All values below are estimates from a machine-learned model of what the named method would give, not calculations or measurements. Some random noise has been added.

For the pair stabilization energy (energy saved by combining two neutral defects into a neutral complex) of a complex of Pt substituting for Ge and B on the Ge sublattice at nearest-neighbour separation in germanium, ML-estimated HSE06 yields -0.1 eV.
Using ML-estimated r2SCAN, we find that the relaxed separation energy per unit area for the Cd(0001)/V-ended aluminium diboride-type VB2(0001) interface after the addition of 5.6e14 atoms/cm² of Zr (remark: not checked against measurements) is 2.3 J/m².
The interfacial work of separation (both surfaces relaxed, impurity retained by the one that binds it more strongly) for rutile-type RuO2(110) covered first with 0.27 ML of S and then with Ni(111) (remark: this method has passed no lab check, and failed one on pairs that react), according to ML-estimated r2SCAN+rVV10, is 1.99 J/m2.
For reference, the ML-estimated HSE06 defect binding energy (pair and separate parts all uncharged, positive means bound) for the 1NN complex of substitutional S on the Ge site with an extra Co atom between lattice sites in germanium is about 1.70 eV.
For the nearest-neighbour configuration of interstitial Mn and an interstitial Al atom in Sc2O3 (Ia-3), the binding energy (drop in energy from two distant neutral defects to one neutral pair) at the ML-estimated HSE06 level of theory is about 0.3 eV.
The ML-estimated r2SCAN data give the bulk-to-interface segregation energy for Be on a host lattice site at the SiGe(001) face beneath a layer of amorphous SiO1.22N0.52 (remark: an idealized interface; a learned potential made the glass) as -0.6 eV.
If ML-estimated r2SCAN is used for the amorphous Hf0.7Al0.3O1.59N0.18/SiGe(001) heterointerface hosting a single N interstitial (remark: an idealized interface; a learned potential made the glass), the resulting dopant segregation energy (positive if the dopant prefers the semiconductor interior to every interface site) is about -2.0 eV.
For a system consisting of C49-TiSi2 on SiGe(110) with an interstitial Cu atom at the interface (remark: an idealized interface), the ML-estimated r2SCAN dopant segregation energy (positive if the dopant prefers the semiconductor interior to every interface site) is -1.47 eV.
